Estimates, from a fitted model

# ML-estimated band gap [eV]; ML-estimated linear thermal expansion coefficient [10⁻⁶ K⁻¹]; ML-estimated melting point [K]; ML-estimated polycrystalline bulk modulus [GPa]; ML-estimated thermal conductivity [W/(cm K)]
CsAuS2, 2.00, 28.6, 900, 17, 0.0081
Mo3InKO8, 1.41, 9.7, 1600, 140, 0.0471
BaRbSbSe4 [Pnma, #62], 1.88, 24.3, 970, 17, 0.0066
LiAlS2, 4.84, 9.0, 1500, 50, 0.104
Sr2SbInS5, 2.33, 13.6, 1200, 48, 0.0091
Al2AgKSe4, 2.56, 16.3, 1100, 30, 0.0079
BiCaBrO2, 3.45, 16.4, 1300, 45, 0.0152
In1.6Cu0.21Se2.79, 1.21, 9.9, 1200, 35, 0.0195
Sm0.05Ce0.95OSbSe2, 0.60, 14.9, 1300, 65, 0.0074
Mo0.95V0.05Se2, 1.41, 9.0, 1500, 46, 0.215
Cs2Sn3La2S10, 2.49, 15.8, 1200, 26, 0.0070
Ta3YNa2O10, 4.05, 10.5, 1800, 120, 0.0159
W2Y6Se4S9, 1.17, 9.2, 1700, 71, 0.0173
Sn0.01In0.99P, 1.38, 4.6, 1300, 69, 0.362
Cs4CdI6, 4.22, 38.4, 790, 10, 0.00368
spinel ZnY2S4, 2.48, 8.5, 1800, 74, 0.0288
Ba2Sb2Se5 [P21, #4], 1.33, 15.7, 1100, 31, 0.0058
AlEuYb2O6, 3.88, 8.1, 2300, 170, 0.0431
Y0.7Al0.3N, 2.88, 7.7, 2100, 150, 0.0417
CuGa0.1In0.9Te2, 1.02, 9.2, 1000, 43, 0.0344
Li5Y2Al3Se4S6, 3.27, 13.4, 1400, 47, 0.0163
Na2Si2Mg3S8, 4.11, 15.0, 1200, 41, 0.0176
Al3SbP2, 1.85, 3.8, 1800, 78, 0.184
SnLi2SeS2, 2.67, 12.0, 1000, 33, 0.0268